Antimony-site tin (SnSb) in Ca3Sb2 in P-3m1, no. 164 (in the growth that favours it most) was studied in ML-r²SCAN+rVV10 with HSE06 band edges (remark: further charges may be stable), where its E_form (EF at midgap) equals 0.37 eV.

Sulfur-site tellurium (TeS) in Rb2HfSeS2 in Cmcm, no. 63 (in the growth that favours it most) was studied in ML-r²SCAN+rVV10 with HSE06 band edges (remark: further charges may be stable), where its E_form (EF at midgap) equals 0.36 eV.

Tl on S's site in HfS3 in Cmcm (in the growth that favours it most) was studied in ML-r²SCAN+rVV10 with HSE06 band edges (remark: further charges may be stable), where its E_form (EF at midgap) equals 1.85 eV.

Antimony-site aluminum (AlSb) in Sb16Se21S3 in P-1, no. 2 was studied in an ML model of the study of a defect (r²SCAN+rVV10, against HSE06's band edges) (remark: further charges may be stable), where its ΔEf of the defect at midgap under optimal growth conditions for its formation equals 0.78 eV.

Within an ML model of the study of a defect (r²SCAN, against HSE06's band edges), sulfur-site fluorine (FS) in MgBe2S3 in Cc, no. 9 (remark: further charges may be stable) is found to have a ΔEf of the defect at midgap under optimal growth conditions for its formation of 0.82 eV.

A vacancy on the calcium sublattice (VCa) in CaTe2 in Pnnm, no. 58 (in the growth that favours it most) was studied in ML-r²SCAN with HSE06 band edges (remark: further charges may be stable), where its E_form (EF at midgap) equals 0.47 eV.

Within ML-r²SCAN with HSE06 band edges, interstitial Zn in Ga4GeO8 in C2/m (in the growth that favours it most) (remark: further charges may be stable) is found to have an E_form (EF at midgap) of -0.09 eV.

Within ML-r²SCAN with HSE06 band edges, silicon-site aluminum (AlSi) in SiO2 in I-42d, no. 122 (in the growth that favours it most) (remark: further charges may be stable) is found to have an E_form (EF at midgap) of 0.80 eV.